A fitted model's guesses for known or invented materials (not calculations).

ML-HSE06 + spin-orbit coupling run on interface of CdSe with CdTe, pseudomorphic on Zn0.125Cd0.875Se(001) (remark: this method failed a lab check) finished: valence-band edge of CdSe above that of CdTe = -1.01 eV